Values estimated by a neural network (not calculations).

formula & theory & interfacial distance [Å] \\
\hline
Nb (110) on Pd2Si (10−11) (Fe2P structure) & ML-r2SCAN+rVV10 & 1.85 \\
Ru(0001) on LaB6(111) (calcium hexaboride structure) & ML-r2SCAN+rVV10 & 1.71 \\